Rough figures, taken from calculations and perturbed at random.

What does approximate DFT-HSE06 give for the interface segregation energy with respect to a bulk-like site in GaAs of AlAs on (001) GaAs with P substitution for As at the interface (1.56×10¹⁴ cm⁻²)? -0.07 eV.
With exchange and correlation described by approximate DFT-r2SCAN, the E(impurity at interface) − E(impurity in bulk Ge) for substitutional In on Ge or Si sites at the Ge/Si₀.₂₅Ge₀.₇₅(001) interface (1.59×10¹⁴ cm⁻²) (remark: the alloy is an ordered stand-in) is 0.0 eV.
[approximate DFT-HSE06] The binding energy for neutral pair from neutral constituents (positive = bound) for B on Si's site next to O on C's site in 4H-SiC (P63mc) is 3.59 eV.
The approximate DFT-HSE06 prediction for the binding energy for neutral pair from neutral constituents (positive = bound) of a nearest-neighbor F_O–Sb_Ge pair in argutite (germanium dioxide) is about 0.13 eV.
The short answer is that the approximate r2SCAN with HSE06 band edges p-type Schottky barrier height for a-ZrO₂ with a largely disordered Y₃Pt overlayer (remark: a learned potential made the glass; doubtful) is 4.30 eV.
This section concerns a nearest-neighbor N_S–Ta_Mo pair in 2H-molybdenum disulfide, whose relative energy of the most stable configuration found at 5.08 Å separation (q = -2, closest pair set to zero) in approximate DFT-r2SCAN is about -0.16 eV.
For the n-type Schottky barrier height for InF₃(01-12) (R-3c) covered by TiO(001) (C2/m) (remark: this method failed a lab check: a barrier's change between two metals on one substrate), the approximate r2SCAN+rVV10 with HSE06 band edges value is -0.01 eV.
The approximate DFT-r2SCAN result for the migration energy barrier E_m parallel to the (0 0 1) plane of Si-vacancy-assisted migration of Si-site P in silicon carbide (P6₃mc, 4H, charge state -2, unpaired electrons: 1) is about 3.38 eV.
